Properties predicted by machine learning for possibly hypothetical materials (not calculations).

Crystal  Space group  Theory  Result
tetragonal magnesium zinc oxide Mg₃₁ZnO₃₂  P4/mmm, No. 123  ML-r²SCAN and HSE06  ε_inf 2.96
hexagonal lanthanum indium oxide LaInO₃  P6₃cm, No. 185  ML-r2SCAN meta-GGA  r2SCAN electronic dielectric constant 4.18
HfSc3Ga5Se3O23  P-31c  ML-r2SCAN meta-GGA  ε_inf 4.35
trigonal yttrium silver scandium oxide YAg₂ScO₄  P3̄m1, No. 164  ML-r2SCAN meta-GGA  ε_inf 4.92
orthorhombic cesium yttrium zinc selenide CsYZnSe₃  Cmcm, No. 63  ML-r²SCAN and r²SCAN+rVV10  ε_inf 5.02
monoclinic Ga₅Nd₃SiS₁₄  Cm, No. 8  ML-r2SCAN meta-GGA  r2SCAN electronic dielectric constant 5.92
monoclinic iron oxide Fe₁₁O₁₆  Cc, No. 9  ML-PBEsol+U  ε_inf 8.3
ZrMnGeO5  P-1  ML-r²SCAN+U and HSE06  ε_inf 3.80
cubic HgCuSbSe₃  P2₁3, No. 198  ML-HSE06 hybrid DFT  ε_inf 10.2
Sb2OSe2  C2/m  ML-HSE06 hybrid DFT  ε_inf 9.5
hexagonal Bi₂Ca₇Ba₁₄Te₇O₄₅  P6̄m2, No. 187  ML-PBEsol+U  ε_inf 4.08
monoclinic Zn₃BeEr₂P₂Se₁₂  Cc, No. 9  ML-r²SCAN and r²SCAN+rVV10  ε_inf 6.93
orthorhombic NiGe₇V₈O₃₂  Fmm2, No. 42  ML-HSE06 hybrid DFT  ε_inf 5.49
tetragonal cesium sodium magnesium phosphide CsNaMg₂P₂  P4mm, No. 99  ML-HSE06 hybrid DFT  ε_inf 5.86
monoclinic K₂Sc₂B₂P₄O₁₈H₂  C2, No. 5  ML-r2SCAN meta-GGA  ε_inf 2.64
tetragonal Na₂Si₂O₅  I4̄c2, No. 120  ML-r2SCAN meta-GGA  r2SCAN electronic dielectric constant 2.21
NiHf11O24  Immm  ML-r²SCAN+U  ε_inf 5.30
orthorhombic Ca₄Ge₃O₁₀  Pbca, No. 61  ML-r2SCAN meta-GGA  r2SCAN electronic dielectric constant 3.19
monoclinic TlSbTe₂  P2₁/c, No. 14  ML-r2SCAN meta-GGA  r2SCAN electronic dielectric constant 19.0
GdMoO5  P21/c  ML-HSE06 hybrid DFT  ε_inf 3.44
orthorhombic silver zinc gallium sulfide AgZnGaS₃  C222₁, No. 20  ML-r2SCAN meta-GGA  r2SCAN electronic dielectric constant 5.97
orthorhombic tantalum nickel sulfide Ta₂Ni₃S₈  Pbam, No. 55  ML-r2SCAN meta-GGA  ε_inf 12.9
monoclinic NdLaLiSbO₆  Pc, No. 7  ML-HSE06 hybrid DFT  ε_inf 3.83
monoclinic CuLuBa₅TeSe₆  P2₁, No. 4  ML-HSE06 hybrid DFT  ε_inf 5.45
orthorhombic lithium aluminum arsenide LiAlAs₂  Pca2₁, No. 29  ML-HSE06 hybrid DFT  ε_inf 10.0
orthorhombic barium platinum sulfide Ba₄PtS₃  Cmcm, No. 63  ML-HSE06, on the structure from r²SCAN+rVV10  ion-clamped dielectric constant from the HSE06 hybrid functional 5.91
triclinic Hg₅As₃O₁₂F  P1̄, No. 2  ML-r2SCAN meta-GGA  ε_inf 4.11
triclinic scandium tungsten molybdenum oxide Sc₇WMo₁₂O₄₈  P1, No. 1  ML-HSE06 hybrid DFT  ε_inf 3.53
NaMnHTe  P-6m2  ML-r²SCAN and r²SCAN+rVV10  ε_inf 5.96
TeSeO4  Pmc21  ML-HSE06, on the structure from r²SCAN+rVV10  ion-clamped dielectric constant from the HSE06 hybrid functional 4.25
tetragonal MgAs₂Se₄  I4̄, No. 82  ML-r2SCAN meta-GGA  r2SCAN electronic dielectric constant 7.97
triclinic ReTa₅Ag₆OCl₄F₃₀  P1, No. 1  ML-r2SCAN meta-GGA  r2SCAN electronic dielectric constant 2.67